- Nb4V2Si5 [Ibam], Nb and V on each other's sites, charge: 0: ML-r²SCAN swap energy ΔE_swap for two nearby atoms 0.36 eV
- orthorhombic Cs2MnO4 [Pnma, orthorhombic]: ML-r2SCAN+U ΔE_f -1.71 eV per atom
- VNi2 contact to O-terminated diamond (100): ML-r2SCAN with HSE06 band edges (remark: this method failed a lab check) barrier height Φ_Bn 3.07 eV
- monoclinic Pr5Co4Ni6Pt15 [C2/m, monoclinic]: ML-r²SCAN ΔE_f -0.61 eV per atom
- ScCoAlO4 [Imma]: ML-r²SCAN ε_∞ (r2SCAN) 4.18
- orthorhombic CuTe (001)/cubic TiC (100) interface, coincidence cell 2: ML-r2SCAN+rVV10 (remark: this method failed a lab check) work of separation (WoS) 0.46 J/m2
- orthorhombic BaRh3Pb6 (101) [Cmcm, orthorhombic]: ML-PBEsol work function 3.68 eV
- amorphous As15Ga12Ge8Se51Te14: ML-r2SCAN+D3 (remark: a learned potential made the glass) formation energy E_f -0.19 eV per atom